a-Se-As-Ge-Te-Si (21 at.% As, 18 at.% Ge, 12 at.% Te and 11 at.% Si, balance Se) by an ML model of a learned potential => density 4.2 g cm⁻³